# Approximate values from a learned model for known or invented materials (not first-principles results)

Task: estimate the ML-r2SCAN+rVV10 with HSE06 band edges result for P on O's site in P2O3 [C2/m] (in the growth that favours it most) (remark: further charges may be stable).
Answer: defect formation energy with EF halfway between the VBM and CBM 2.54 eV

Task: estimate the ML-r2SCAN meta-GGA result for Ta alloyed with As (T = 500 K).
Answer: Gibbs free energy of grain boundary segregation -1.44 eV

Q: What does ML-r2SCAN+rVV10 give for glassy S-Te-Nb-Se (24 at.% Te, 22 at.% Nb and 14 at.% Se, balance S) (remark: a learned potential made the glass)?
A: The E_form is -0.48 eV atom⁻¹.

Q: What does ML-r2SCAN meta-GGA give for Re5PtRh6 [Cmmm, #65]?
A: The estimated bandgap energy is 0.00 eV.

Task: estimate the ML-r2SCAN meta-GGA result for Pd3CuSn3 [C2/m, #12].
Answer: estimated bandgap energy 0.00 eV

Q: What does ML-HSE06 hybrid DFT give for Ba2La4Si3Pd2O16 [P21/c, #14]?
A: The ion-clamped dielectric constant is 3.76.

Task: estimate the ML-r2SCAN+rVV10 result for CuZn(110) on B-ended Mo2B(001) (CuAl2 structure) (remark: this method failed a lab check).
Answer: separation work 3.23 J m-2

Task: estimate the ML-r2SCAN meta-GGA result for Mg2CaAl [P4mm, #99].
Answer: heat of formation -0.11 eV atom⁻¹